Estimated by a model fitted to DFT

Calculations on P6/mmm ZrB2(10-11) on Fd-3m LuIr2(111) with ML-r2SCAN+rVV10 yield a work of separation of 4.4 J/m².

With ML-r2SCAN+rVV10, we obtain for Pm-3m VRh3(100) on P6/mmm YB2(11-20) a work of separation of 4.2 J/m².

With ML-r2SCAN+rVV10, we obtain for the Ni₂In₃(0001)/PrH₂(111) interface a work of separation of 1.4 J/m².

Calculations on P3121 GeO2(10-10) on I-42d AgAlTe2(101) with ML-r2SCAN+rVV10 yield a work of separation of 1.7 J/m².

Calculations on the TaN(10-11) [P-62m]/Nb₃B₂(110) interface with ML-r2SCAN+rVV10 yield a work of separation of 4.2 J/m².

Calculations on the Co₂B(211)/Tl(10-10) interface with ML-r2SCAN+rVV10 yield a work of separation of 1.8 J/m².

Calculations on the BaHCl(001)/YNiSb(110) interface with ML-r2SCAN+rVV10 yield a work of separation of 0.6 J/m².

Calculations on the Ti₂O₃(11-20)/CuAu(101) interface with ML-r2SCAN+rVV10 yield a work of separation of 1.8 J/m².

Calculations on Pcca BiGaO3(001) on Pnma LaGaO3(100) with ML-r2SCAN+rVV10 yield a work of separation of 1.6 J/m².

With ML-r2SCAN+rVV10, we obtain for the ZrNi₃(10-10)/Pd₃Sn(110) interface a work of separation of 3.5 J/m².

Calculations on the TaN(10-10) [P-6m2]/MnGa(001) interface with ML-r2SCAN+rVV10 yield a work of separation of 3 J/m².

With ML-r2SCAN+rVV10, we obtain for CoAl(110) on top of MoC(10−11) (tungsten carbide type) (remark: this method has passed no lab check, and failed one on pairs that react) a work of separation of 3.7 J/m².

With ML-r2SCAN+rVV10, we obtain for the TaO₂(101)/OsSb₂(010) interface (remark: this method failed a lab check: work of separation) a work of separation of 1.4 J/m².

Calculations on the Fe₃Al₂Si₄(001)/AuZn(110) interface with ML-r2SCAN+rVV10 yield a work of separation of 2.7 J/m².

Calculations on the Li₂Se(110)/Sc₂S₃(001) interface with ML-r2SCAN+rVV10 yield a work of separation of 0.6 J/m².

Calculations on the La₁₀Si₈O₃(10-10)/Zr(0001) interface with ML-r2SCAN+rVV10 yield a work of separation of 2.6 J/m².